Approximate values: calculated results with some random noise added.

Approximate r2SCAN with HSE06 band edges puts the p-SBH for TiSb2 in contact with SiGe(110) (remark: this method failed its lab check) at 0.2 eV.
For a Pb(100) (Fm-3m)/AlGa3N4(010) (Cm) [wurtzite (11-20)] stack (remark: this method failed a lab check: a barrier's change between two metals on one substrate), approximate r2SCAN+rVV10 with HSE06 band edges gives the p-SBH as about 2.19 eV.
Result for Ba3Sr on amorphous ZrO2 (remark: a learned potential made the glass; doubtful), approximate r2SCAN with HSE06 band edges level, p-SBH: 5.05 eV.
With exchange and correlation described by approximate r2SCAN with HSE06 band edges, the p-SBH for La2Sb in contact with Si(111) (remark: this method failed its lab check) is about 1.1 eV.
We report the approximate r2SCAN+rVV10 with HSE06 band edges p-SBH for a ZrN(100) (Fm-3m)/Al4SiC4(10-10) (P63mc) stack (remark: this method failed a lab check: a barrier's change between two metals on one substrate) as 1.2 eV.
Evaluating the p-SBH for YB2 on 4H-SiC(000-1) (remark: this method failed its lab check) with approximate r2SCAN with HSE06 band edges gives 0.97 eV.
Our approximate r2SCAN+rVV10 with HSE06 band edges estimate of the p-SBH for a Co2MnSi(110) (Fm-3m)/Bi2Al4O9(010) (Pbam) stack (remark: this method failed a lab check: a barrier's change between two metals on one substrate) is about 2.97 eV.
Estimated p-SBH for Fddd TiGe2(111) on Pnma BaCu2S2(001) (remark: this method failed a lab check: a barrier's change between two metals on one substrate) (approximate r2SCAN+rVV10 with HSE06 band edges): about 0.62 eV.
